Machine-learning estimates, not calculations

Formula & Functional & Interfacial work of separation [J m⁻²] \\
\hline
monoclinic SrBi$_{2}$O$_{4}$(100)/tetragonal AgInSe$_{2}$(110) & surrogate r2SCAN+rVV10 & 0.45 \\
hexagonal MoS$_{2}$(0001)/tetragonal CdAs$_{2}$(110) & surrogate r2SCAN+rVV10 & 0.52 \\